A fitted model's guesses:

compound; space group; method; result
Al5Y4Ba; P4/mmm; ML-r2SCAN meta-GGA; states at Fermi level 0.42 per eV per atom
Sc2SeS2; Immm; ML-HSE06 hybrid DFT; estimated least direct gap 2.6 eV